Within ML-r²SCAN+rVV10, glassy ZrSiOxNy (Zr:Si = 81:19, O:N = 63:37) (remark: a learned potential made the glass) is found to have a dens. of 5.13 g/cm^3.
Within ML-r²SCAN+rVV10, monoclinic HgV₂Se₄ [C2/m] is found to have an E_form of -0.70 eV/atom.
The (0001) surface plane of rhombohedral YTe₅ [R3̄m] was studied in ML-r²SCAN+rVV10, where its surface energy σ equals 0.16 J/m^2.
The (0001) surface of In3Ta [P-6m2] was studied in an ML model of the study of adsorption in HSE06 (starting from r²SCAN's structures), where its C adsorption energy (HSE06) equals 3.97 eV.
Within ML-r²SCAN with HSE06 band edges, Mg on the Hf site in rhombohedral Sr₇Hf(BO₃)₆ [R3̄] (remark: further charges may be stable) is found to have an ε(1+/0) − Ev of 0.72 eV.
Within ML-HSE06 hybrid DFT, the (010) surface of Mg4TeSe2S [Ama2] (from the bulk band edges) is found to have an ionization energy of 6.45 eV.
Within ML-r2SCAN meta-GGA, glassy SiCaOxNy (Si:Ca = 66:34, O:N = 50:50) (remark: a learned potential made the glass) is found to have a low-frequency dielectric constant of 9.9.
Within ML-r²SCAN+rVV10 with HSE06 band edges, P63/mmc WB2(0001) on Cm AlGa3N4(010) [wurtzite (11-20)] (remark: this method failed a lab check) is found to have an electron Schottky barrier of 1.17 eV.
Within an ML model of a dielectric-dependent hybrid with spin–orbit coupling, the β-Al₀.₇₅Ga₁.₂₅O₃/β-Al₁.₂₅In₀.₅Ga₀.₂₅O₃ interface, pseudomorphic on β-Al₀.₂₅Ga₁.₇₅O₃(2̄01) (remark: this method failed a lab check) is found to have a conduction band step from β-Al₀.₇₅Ga₁.₂₅O₃ to β-Al₁.₂₅In₀.₅Ga₀.₂₅O₃ of 0.00 eV.
Si0.9375Sn0.0625/Si0.5Ge0.5 on Si0.75Ge0.25(001) was studied in ML-HSE06 with spin–orbit coupling (remark: this method failed a lab check), where its conduction band step from Si₀.₉₃₇₅Sn₀.₀₆₂₅ to Si₀.₅Ge₀.₅ equals 0.22 eV.
the Ag(110)/single-layer MoSe₂ contact was studied in ML-r²SCAN+rVV10 with HSE06 band edges (remark: this method failed a lab check), where its electron Schottky barrier equals 0.44 eV.
Within ML-r²SCAN+rVV10 with HSE06 band edges, a film of trigonal MgCl₂(0001) on cubic BaSe(100) is found to have a valence band step from BaSe to MgCl₂ of -4.36 eV.
the Si(001)–CaPb₃ interface, with segregated Sr was studied in ML-r²SCAN with HSE06 band edges (remark: this method failed a lab check), where its electron Schottky barrier equals 0.28 eV.
Within ML-r²SCAN with HSE06 band edges, the β-Ga₂O₃(2̄01)–ZrNi₂Ga interface (remark: this method failed a lab check) is found to have an electron Schottky barrier of -0.17 eV.
glassy Si₀.₅₇Hf₀.₃₆Al₀.₀₇O₁.₉₆₅ was studied in ML-r²SCAN with HSE06's shift (remark: a learned potential made the glass; this method failed a lab check), where its predicted Tauc optical gap equals 6.15 eV.
Within ML-r²SCAN+rVV10 with HSE06 band edges, fcc Cu(111) on top of orthorhombic SrCaSn(001) (remark: this method failed a lab check) is found to have an electron Schottky barrier of 0.43 eV.